Estimates from a network trained on simulations for materials that may not exist.

With ML-r2SCAN meta-GGA, we obtain for Mg2Au4Er (Cmmm) an incompressibility of 95 GPa.
Calculations on a (100)-oriented surface of Ga2Au2Cu (Cmc21) with ML-r2SCAN meta-GGA yield a workfunction of 4.62 eV.
With ML-r2SCAN meta-GGA, we obtain for a (111)-oriented surface of W5Cu4 (I4/mmm) a specific surface energy of 2.78 J/m².
Calculations on P-3m1 Cs2PtC2(11-20) on Pnnm RuSb2(010), fit 3 with ML-r²SCAN+rVV10 (remark: this method failed a lab check) yield an interfacial work of separation of 0.55 J/m².
With ML-r²SCAN with HSE06's shift, we obtain for amorphous La92Zr8 oxide (remark: a learned potential made the glass; this method failed a lab check) a predicted optical band gap (Tauc) of 4.92 eV.
With ML-r2SCAN meta-GGA, we obtain for a (10-10)-oriented surface of Pd7Co3Ga14Nb7Mn (P63mc) a workfunction of 4.48 eV.
With ML-r²SCAN+rVV10 with HSE06 band edges, we obtain for NaCl(100)/TlF3(010) a barrier height for holes going from the film to the substrate of 2.59 eV.
Calculations on Cr on Ta's site in LiTa3O8 (P21/c) with an ML model of the study of a defect (r²SCAN, against HSE06's band edges) (remark: further charges may be stable) yield a defect formation energy at mid-gap under the most favorable growth conditions of 0.77 eV.
Calculations on BaBS3 (P21/c) with ML-r2SCAN meta-GGA yield an electronic dielectric constant of 4.42.
Calculations on melt-quenched amorphous Hf0.64Si0.25Zr0.11O2 with ML-r2SCAN meta-GGA (remark: a learned potential made the glass) yield a static dielectric constant of 14.5.
Calculations on a Cd-site vacancy (V_{Cd}) in Cd4TeOS2 (I-42m) with ML-DD-RSH-CAM (remark: further charges may be stable) yield a (0/-) charge transition level above the VBM of 1.12 eV.
Calculations on Cu7Zn3Ga (C2/m) with ML-r2SCAN meta-GGA yield an unscreened plasma frequency of 7.97 eV.